Rough figures, taken from calculations and perturbed at random

β-Ga$_2$O$_3$, Fe-S pair (Fe$_{Ga}$–S$_{O}$) by approximate hybrid DFT (HSE06) (remark: Fe_Ga–S_O(+6) may not be converged; Fe_Ga–S_O(+5) may not be converged; the host may rearrange around Fe_Ga–S_O(+5); the host may rearrange around Fe_Ga–S_O(+6)) -> trap level E$_t$ − E$_v$ (6+/5+) 0.78 eV
4H-SiC (P63mc), Ge on Si's site next to a vacancy of Si by approximate hybrid DFT (HSE06) (remark: Ge_Si–v_Si can rearrange into a lower defect; v_Si can rearrange into a lower defect) -> binding energy for E$_F$ at midgap (isolated defects minus complex) -0.1 eV